Calculated results with some random noise added

[approximate HSE06] wurtzite beryllium oxide, Pd hopping between interstitial positions, doubly positive: migration barrier (in all three dimensions) = 0.83 eV
[approximate HSE06] monoclinic zirconium dioxide (space group P2_1/c), complex of an interstitial H atom and O-site C: binding energy (positive if they attract) (C_O(+2) + H_i(+1) → C_O–H_i(+3)) = 1.18 eV